Machine-learning estimates, not calculations

At the estimated HSE06 hybrid DFT level, an As atom occupying an O lattice site adjacent to a Ge atom occupying a Si lattice site (As$_{\mathrm{O}}$–Ge$_{\mathrm{Si}}$) in low quartz (silicon dioxide) shows a pair binding energy for As$_{\mathrm{O}}$ (q = -1) + Ge$_{\mathrm{Si}}$ (q = 0) -> (As$_{\mathrm{O}}$–Ge$_{\mathrm{Si}}$) (q = -1) (energy cost of separating the pair) of 0.92 eV.

According to ML-HSE06 hybrid DFT, interstitial Co next to interstitial N in diamond cubic Si (Fd-3m) has a pair binding energy for neutral defects (energy cost of separating the pair) of 1.79 eV.

At the ML-predicted HSE06 hybrid DFT level, interstitial H next to interstitial Li in 4H-SiC (P63mc) shows a pair binding energy for H$_{\mathrm{i}}$ (q = -1) + Li$_{\mathrm{i}}$ (q = +1) -> (H$_{\mathrm{i}}$–Li$_{\mathrm{i}}$) (q = 0) (energy cost of separating the pair) of 1.2 eV.

At the ML-estimated HSE06 hybrid DFT level, Si on Zr's site next to W on Zr's site in monoclinic ZrO2 (P21/c) (remark: shallow levels aren't counted) shows a trap level E$_{t}$ − E$_{v}$ (+2/+1) of 3.24 eV.

According to ML-HSE06 hybrid DFT, Y on Ga's site next to Zr on Ga's site in beta-Ga2O3 (C2/m) has a pair binding energy for n-type limit, E$_{F}$ = E$_{c}$ (energy cost of separating the pair) of 0.07 eV.

At the ML-estimated r2SCAN meta-GGA level, Br$_{\mathrm{i}}$ migration in LiTaO$_{3}$ (lithium tantalate) (R3c, no. 161) (rhombohedral, 1- charge state) shows a migration barrier of 1.14 eV.

At the ML-estimated r2SCAN meta-GGA level, Zn-vacancy-assisted migration of Zn-site Ge in ZnO (zinc(II) oxide) (P6$_{3}$mc, no. 186) (wurtzite, 2- charge state) shows a migration barrier of 1.37 eV.

At the ML-predicted HSE06 hybrid DFT level, a F interstitial adjacent to a Na interstitial (F$_{\mathrm{i}}$–Na$_{\mathrm{i}}$) in C (carbon) (Fd$\bar{3}$m, no. 227) shows a pair binding energy for neutral defects (energy cost of separating the pair) of 6.93 eV.

According to surrogate HSE06 hybrid DFT, a Cd atom occupying a Hf lattice site adjacent to a Mg atom occupying a Hf lattice site (Cd$_{\mathrm{Hf}}$–Mg$_{\mathrm{Hf}}$) in hafnon (hafnium orthosilicate) (remark: shallow levels aren't counted) has a trap level E$_{t}$ − E$_{v}$ (-2/-3) of 1.72 eV.

At the estimated r2SCAN meta-GGA level, Al-vacancy-assisted migration of Al-site Ca in Al (aluminum) (Fm$\bar{3}$m, no. 225) (fcc) shows a migration barrier of 1.24 eV.

At the ML-HSE06 hybrid DFT level, a Sc atom occupying a Hf lattice site adjacent to an Y atom occupying a Hf lattice site (Sc$_{\mathrm{Hf}}$–Y$_{\mathrm{Hf}}$) in HfZrO$_{4}$ (HZO) (Pc, no. 7) (an ordered alloy) (remark: shallow levels aren't counted) shows a trap level E$_{t}$ − E$_{v}$ (0/-2) of 1.18 eV.

At the ML-HSE06 hybrid DFT level, an Ag atom occupying an Al lattice site adjacent to a Na atom occupying an Al lattice site (Ag$_{\mathrm{Al}}$–Na$_{\mathrm{Al}}$) in wurtzite aluminum nitride (remark: shallow levels aren't counted) shows a trap level E$_{t}$ − E$_{v}$ (-2/-3) of 2.28 eV.

At the ML-predicted HSE06 hybrid DFT level, a C atom occupying an O lattice site adjacent to a vacant O site (C$_{\mathrm{O}}$–Vac$_{\mathrm{O}}$) in periclase (magnesia) (remark: shallow levels aren't counted) shows a trap level E$_{t}$ − E$_{v}$ (+8/+6) of 0.16 eV.

According to ML-estimated HSE06 hybrid DFT, a La atom occupying a Sn lattice site adjacent to a Cl interstitial (La$_{\mathrm{Sn}}$–Cl$_{\mathrm{i}}$) in α-stannous oxide has a pair binding energy for n-type limit, E$_{F}$ = E$_{c}$ (energy cost of separating the pair) of 0.43 eV.

According to ML-predicted r2SCAN meta-GGA, Ge$_{\mathrm{i}}$ migration in CdTe (cadmium telluride) (F$\bar{4}$3m, no. 216) (zinc-blende, 1+ charge state) has a migration barrier of 0.6 eV.

At the estimated HSE06 hybrid DFT level, a W atom occupying a Ge lattice site adjacent to a W atom occupying a Ge lattice site (W$_{\mathrm{Ge}}$–W$_{\mathrm{Ge}}$) in argutite (germania) shows a pair binding energy for neutral defects (energy cost of separating the pair) of 0.74 eV.

At the ML-estimated HSE06 hybrid DFT level, a Cl atom occupying a P lattice site adjacent to a F atom occupying a P lattice site (Cl$_{\mathrm{P}}$–F$_{\mathrm{P}}$) in zinc-blende gallium(III) phosphide (F$\bar{4}$3m, no. 216) shows a pair binding energy for neutral defects (energy cost of separating the pair) of 1.33 eV.

At the estimated HSE06 hybrid DFT level, a Li atom occupying an In lattice site adjacent to a Zr atom occupying a Zn lattice site (Li$_{\mathrm{In}}$–Zr$_{\mathrm{Zn}}$) in InGaZnO$_{4}$ (IGZO) (P2/m, no. 10) (an ordered alloy) (remark: shallow levels aren't counted) shows a trap level E$_{t}$ − E$_{v}$ (+2/+1) of 0.13 eV.

At the estimated HSE06 hybrid DFT level, a B atom occupying a Ga lattice site adjacent to a vanadium interstitial in cubic gallium antimonide shows a pair binding energy for n-type limit, E$_{F}$ = E$_{c}$ (energy cost of separating the pair) of 0.2 eV.

According to ML-predicted HSE06 hybrid DFT, a W atom occupying a Ga lattice site adjacent to a Zr atom occupying an In lattice site (W$_{\mathrm{Ga}}$–Zr$_{\mathrm{In}}$) in CuAu-I ordered InGaAs$_{2}$ (an ordered alloy) has a pair binding energy for W$_{\mathrm{Ga}}$ (q = +1) + Zr$_{\mathrm{In}}$ (q = +1) -> (W$_{\mathrm{Ga}}$–Zr$_{\mathrm{In}}$) (q = +2) (energy cost of separating the pair) of -0.2 eV.

According to ML-estimated r2SCAN meta-GGA, Cu$_{\mathrm{i}}$ migration in WSe$_{2}$ (tungsten diselenide) (P6$_{3}$/mmc, no. 194) (bulk 2H, 1+ charge state) has a migration barrier of 0.54 eV.

According to surrogate r2SCAN meta-GGA, He$_{\mathrm{i}}$ migration in ZnTe (zinc telluride) (F$\bar{4}$3m, no. 216) (zinc-blende, neutral charge state) has a migration barrier of 0.66 eV.

According to ML-estimated HSE06 hybrid DFT, a Zr atom occupying a Ca lattice site adjacent to a F interstitial (Zr$_{\mathrm{Ca}}$–F$_{\mathrm{i}}$) in CaF$_{2}$ (calcium fluoride) (Fm$\bar{3}$m, no. 225) has a pair binding energy for Zr$_{\mathrm{Ca}}$ (q = 0) + F$_{\mathrm{i}}$ (q = -1) -> (Zr$_{\mathrm{Ca}}$–F$_{\mathrm{i}}$) (q = -1) (energy cost of separating the pair) of 0.29 eV.

According to estimated HSE06 hybrid DFT, a Si atom occupying a Zn lattice site adjacent to a Zr atom occupying a Zn lattice site (Si$_{\mathrm{Zn}}$–Zr$_{\mathrm{Zn}}$) in sphalerite zinc(II) selenide has a pair binding energy for neutral defects (energy cost of separating the pair) of 0.44 eV.